| Formula | Space group | Case | Method | Remark | Result |
|---|---|---|---|---|---|
| HgNa<sub>2</sub>F<sub>6</sub> | P2<sub>1</sub> | - | ML-r²SCAN | - | E<sub>f</sub> -1.91 eV/atom |
| HfTi<sub>4</sub>Sn | P6/mmm | - | ML-r²SCAN | - | estimated VBM–CBM gap 0.00 eV |
| ytterbium dibromide (YbBr<sub>2</sub>) | Pbca | - | ML-r²SCAN | - | optical dielectric constant calculated with r2SCAN 4.10 |
| YZrIr | P-62m | - | ML-r²SCAN | - | plasma energy 2.77 eV |
| cubic SrCl<sub>2</sub>(111)/rutile CoF<sub>2</sub>(100) | - | - | ML-r2SCAN+rVV10 with HSE06 band edges | - | valence-band edge of SrCl<sub>2</sub> above that of CoF<sub>2</sub> -0.34 eV |
| GaOF | R-3m | (01-12)-oriented surface, from the bulk band edges | ML-r²SCAN | - | ionization potential 8.92 eV |
| Dy<sub>2</sub>FeCu<sub>2</sub>Ag<sub>2</sub>O<sub>8</sub> | C2/m | - | ML-r²SCAN | - | average linear thermal expansivity at T = 300 K 7.2 10⁻⁶/K |
| SrCeI<sub>4</sub> | C2/c | - | ML-HSE06 | - | estimated VBM–CBM gap 0.36 eV |
| tetragonal FePt(101) grown on hexagonal MoTe<sub>2</sub>(0001) | - | - | ML-r2SCAN+rVV10 | this method failed a lab check | interface separation energy 1.13 J/m2 |
| Ca3Tl2AgO8 | P1 | - | ML-HSE06 | - | estimated VBM–CBM gap 1.56 eV |
| Cmc21 Si2N2O(010) on F-43m InSb(110) | - | - | ML-r2SCAN+rVV10 with HSE06 band edges | - | valence-band edge of Si<sub>2</sub>N<sub>2</sub>O above that of InSb -2.21 eV |
| Sn in contact with 6H-SiC(000-1) | - | - | ML-r²SCAN | - | interfacial energy γ 1.59 J/m2 |
| Fm-3m LiF(100) on Pnma LaAsTe(001) | - | - | ML-r2SCAN+rVV10 with HSE06 band edges | - | valence-band edge of LiF above that of LaAsTe -6.39 eV |
| HgZnSeS | R3m | - | ML-HSE06 | - | estimated VBM–CBM gap 1.05 eV |
| Ca<sub>4</sub>IrSn<sub>8</sub> | Pmm2 | - | ML-r²SCAN | - | plasma energy ħω_p (r2SCAN) 3.93 eV |
| ZrI | Cmcm | (001) surface | ML-r²SCAN | - | WF 3.58 eV |